These calculated values have been blurred a little, so none is exact

monoclinic hafnium(IV) oxide, Cu–N complex (Cu<sub>i</sub>–N<sub>O</sub>) / approximate HSE / (2+/+) charge transition level above the VBM: 1.46 eV
monoclinic ordered Hf<sub>0.5</sub>Zr<sub>0.5</sub>O<sub>2</sub> (Pc, monoclinic), O–W complex (O<sub>i</sub>–W<sub>Hf</sub>), ordered arrangement of the alloy atoms / approximate HSE (remark: W_Hf–O_i(-5) may not be converged; some electrons of W_Hf–O_i(-5) may be the host's own) / (2-/5-) charge transition level above the VBM: 4.88 eV
4H-carborundum, F–C complex (F<sub>C</sub>–C<sub>Si</sub>) / approximate HSE / association energy for (C<sub>Si</sub>–F<sub>C</sub>)<sup>3-</sup> formed from C<sub>Si</sub><sup>0</sup> + F<sub>C</sub><sup>-</sup> + 2 e⁻ (> 0 is attractive): 2.59 eV
α-quartz SiO2 (P3221), As on Si's site next to a vacancy of O / approximate HSE / association energy for neutral pair from neutral constituents (> 0 is attractive): 2.01 eV
Au (Fm-3m), Ni migration by the vacancy mechanism, fcc, on Au's site, paired with a vacancy of Au / approximate r²SCAN (remark: 2 of the search's elastic bands or relaxations gave no result, which could hide a lower path) / energy barrier for three-dimensional migration: 0.89 eV
cubic C (carbon) (Fd-3m, cubic), substitutional As atom / approximate HSE / (+/0) charge transition level below the CBM: 0.1 eV
GaN (gallium mononitride), Zn–Ca complex (Zn<sub>Ga</sub>–Ca<sub>Ga</sub>) / approximate HSE / association energy for neutral pair from neutral constituents (> 0 is attractive): 0.33 eV
HfSiO4 (I41/amd), Al on Si's site next to Si on Hf's site / approximate HSE (remark: Al_Si–Si_Hf can rearrange into a lower defect) / (0/-) charge transition level above the VBM: 1.26 eV
cassiterite (tin(IV) oxide), vacancy–Ta complex (V<sub>Sn</sub>–Ta<sub>Sn</sub>) / approximate HSE (remark: the host may rearrange around Ta_Sn–v_Sn(0); Ta_Sn–v_Sn can rearrange into a lower defect; v_Sn(0) can rearrange into a lower defect; the host may rearrange around v_Sn(0); v_Sn can rearrange into a lower defect) / association energy for Fermi level in the middle of the gap (> 0 is attractive): 1.7 eV
ZnTe (F-43m), Si migration by the interstitial mechanism, zinc-blende, charge 0 / approximate r²SCAN / energy barrier for three-dimensional migration: 0.23 eV
corundum (aluminum(III) oxide), vacancy–Ca complex (V<sub>O</sub>–Ca<sub>Al</sub>) / approximate HSE (remark: at or just beyond a band edge in HSE06) / (-/2-) charge transition level below the CBM: 0.08 eV
GaP (gallium monophosphide), Pt interstitial migration, net charge 0 / approximate HSE / energy barrier for three-dimensional migration: 1.11 eV
diamond cubic Si (Fd-3m), N on Si's site next to Te on Si's site / approximate HSE / association energy for neutral pair from neutral constituents (> 0 is attractive): 2.07 eV
GaAs (gallium monoarsenide), Ga–As complex (Ga<sub>As</sub>–As<sub>Ga</sub>) / approximate HSE / association energy for Fermi level at the conduction band minimum (> 0 is attractive): 1.69 eV
monoclinic ZrO2 (P21/c), Mg on Zr's site next to interstitial H / approximate HSE / association energy for Fermi level in the middle of the gap (> 0 is attractive): 0.87 eV
β-gallium sesquioxide, Ga interstitial / approximate HSE / (3+/+) charge transition level above the VBM: 3.19 eV